Machine-learning estimates:

La₂Ni₁₂P₇ (10-10) surface (space group P-6) by an ML model of the study of adsorption in HSE06+D4 (starting from r2SCAN's structures) -> adsorption energy of CO by HSE06+D4 -1.8 eV